## rhombohedral In2AsTe in R-3m
ML-DFT-r2SCAN results
modulus of rigidity: 31.8 GPa

## cubic Ta3Al in Pm-3n
ML-r2SCAN+rVV10 results
modulus of rigidity: 47.2 GPa

## Al6Ga2SiPd3W8 in P-4m2
ML-DFT-r2SCAN results
modulus of rigidity: 101 GPa

## monoclinic Ho2Al3CuB5O16 in P2
ML-DFT-r2SCAN results
modulus of rigidity: 96 GPa

## Cd2CoHfSi2O10 in P-1
ML-DFT-r2SCAN results
modulus of rigidity: 56 GPa

## TlAsS2 in P2/m
ML-r2SCAN+rVV10 results
modulus of rigidity: 10.5 GPa

## orthorhombic CsKCr4Fe2O16 in P222_1
ML-r2SCAN+U results
modulus of rigidity: 19.5 GPa

## TiNbRe2 in Fm-3m
ML-DFT-r2SCAN results
modulus of rigidity: 118 GPa

## trigonal BaCaCdCl6 in P-31c
ML-r2SCAN+rVV10 results
modulus of rigidity: 10.0 GPa

## trigonal Ti6C5As2 in P-3m1
ML-DFT-r2SCAN results
modulus of rigidity: 116 GPa

## monoclinic WSO6 in P2_1/c
ML-r2SCAN+U results
modulus of rigidity: 39.4 GPa

## FrNaTe3Rh in P212121
ML-r2SCAN+rVV10 results
modulus of rigidity: 10.2 GPa

## monoclinic W4Al17 in C2/c
ML-DFT-r2SCAN results
modulus of rigidity: 84 GPa

## tetragonal HfTi6CrPS2 in I4mm
ML-DFT-r2SCAN results
modulus of rigidity: 79 GPa

## Tm2Sn2O7 in R-3
ML-DFT-r2SCAN results
modulus of rigidity: 90 GPa

## CaSrZn2O2Te2 in P3m1
ML-DFT-r2SCAN results
modulus of rigidity: 26.9 GPa